ZrMoMn (space group Imma, No. 74), (100) face / ML-RPBE / adsorption energy of H by RPBE -0.81 eV
Ti$_3$RhGe$_8$ (space group Pm$\bar{3}$m, No. 221), (110) face / an ML model of the study of adsorption in HSE06 (starting from r2SCAN+rVV10's structures) / adsorption energy of S by HSE06 -1.50 eV
La$_4$As$_2$Se$_3$ (space group Immm, No. 71), (110) face / an ML model of the study of adsorption in HSE06+D4 (starting from r2SCAN+rVV10's structures) / adsorption energy of S by HSE06+D4 -1.07 eV
CrPbSbO6 (space group P42nm), (110) surface / ML-RPBE / adsorption energy of H by RPBE -1.97 eV